Estimates, from a fitted model

For each compound: ML-estimated band gap [electron-volts]; ML-estimated Debye temperature [kelvin]; ML-estimated formation enthalpy per atom [eV/atom]; ML-estimated compression modulus [GPa]; ML-estimated room-temperature thermal conductivity [W/(m K)]
Mg2WO5 3.9 510 -2.7 134 4.29
Tl2Cd0.85Sn0.15GeSe4 1.5 150 -0.45 25.6 0.395
Sr4.9Cd0.1Te4Se 3.4 210 -2.0 38.5 2.66
K0.61I0.39NbO3 (No. 161) 2.8 350 -2.5 82 1.14
LaFeS3 0.58 290 -1.6 75 1.58
Tl3InSb2Se6 1.0 150 -0.38 27.6 0.415
Cs3Yb1.3Sb0.7Cl9 2.9 150 -2.2 16.9 0.57
Bi8I2O11 2.6 180 -1.2 39.7 1.08
KSrP 1.3 250 -0.9 30.8 1.76
Ho2Sr4Mn6Sb4O9 0.63 280 -2.2 67 2.57
Co(GeSb)3 0.33 290 -0.09 72 2.56
Ni3Ho2(AsS4)4 1.4 270 -0.61 39.4 1.76
KCaBr3 6.3 180 -2.3 18.5 0.98
EuDyNi0.4Cu0.6Te3 0.9 180 -1.3 40.9 0.88
ScBiZn2O5 2.9 390 -2.2 121 2.03
SnTe0.53S1.47 (No. 164) 1.3 200 -0.43 29.9 2.49